Approximate values from a learned model for known or invented materials:

ML-HSE06 with spin-orbit coupling where it matters, averaged at 300 K, over all directions run on NaGeB6 (Imma), carriers: holes finished: mean hole mass in HSE06 = 0.90 mₑ
ML-r2SCAN+rVV10 run on C14H11ClN2OS (P-1) finished: hole mass = 9.0 m_e
ML-r2SCAN run on LiCaP3O9 (Pnma) finished: hole mass = 8.6 m_e
ML-r2SCAN run on AgSeO4 (C2/c) finished: hole mass = 3.9 m_e
ML-r2SCAN+rVV10 run on W3SeS3O2 (P-3m1) finished: hole mass = 0.92 m_e
ML-r2SCAN run on K3YU2O9 (P-3m1) finished: hole mass = 1.96 m_e
ML-r2SCAN run on SrNbVO6 (Pna2_1) finished: hole mass = 4.4 m_e
ML-r2SCAN+rVV10 run on Sr4Li4Tc2PCl17 (P4/nmm) finished: hole mass = 6.7 m_e